melt-quenched amorphous Mg₀.₅₈Si₀.₃₇Ti₀.₀₅O₁.₂₂N₀.₁₄
functional: ML-r2SCAN
remark: a learned potential made the glass
formation energy: -2.74 eV/atom

interface of Ga₀.₆₂₅In₀.₃₇₅As with In₀.₃₁₂₅Al₀.₆₈₇₅As₀.₆₂₅Sb₀.₃₇₅, (001) orientation, at the in-plane lattice constant of InP
functional: ML-HSE06 + SOC
remark: this method failed a lab check
conduction band step from In₀.₃₇₅Ga₀.₆₂₅As to In₀.₃₁₂₅Al₀.₆₈₇₅As₀.₆₂₅Sb₀.₃₇₅: 0.91 eV

LaGdCl6 in R3
functional: ML-GW (G0W0 from HSE06)
estimated VBM–CBM gap: 8.12 eV

interface of LaInO₃ with Pb₀.₅Ca₀.₅HfO₃, (001) orientation, at the in-plane lattice constant of BaHf₀.₅Sn₀.₅O₃
functional: an ML model of a dielectric-dependent hybrid + SOC
remark: this method failed a lab check
conduction band step from LaInO₃ to Ca₀.₅Pb₀.₅HfO₃: 0.43 eV

LiMgBeH5 in C2/c
functional: ML-r2SCAN
formation energy: -0.27 eV/atom

RbNaHfS3 in C2/c
functional: ML-r2SCAN+rVV10
formation energy: -1.70 eV/atom

Zn₅Sn₂Bi₂P₂I₁₄ in C222, (010) slab
functional: ML-r2SCAN+rVV10
ionization potential (IP): 5.74 eV

melt-quenched amorphous Si₀.₆₂Al₀.₃₁B₀.₀₇O₀.₄N₀.₉₄
functional: ML-r2SCAN
remark: a learned potential made the glass
εs: 8.2

Ca₃Ta₃GeAs₅O₂₃ in P-1, migration of the Ge interstitial, ion charge: 2, path: the easiest
functional: ML-HSE06 on a learned potential's paths
migration energy ΔEm: 1.03 eV

WS₂ in P6₃/mmc, (0001) slab
functional: an ML model of the study of adsorption in HSE06 (starting from r2SCAN+rVV10's structures)
CO adsorption energy (HSE06): 0.00 eV

ZrNbAl in Pmmm
functional: ML-r2SCAN
plasma frequency: 4.10 eV

C in P6₃/mmc, Mo at infinite dilution
functional: ML-r2SCAN+rVV10
solution energy E_sol (elemental solute reference): 4.74 eV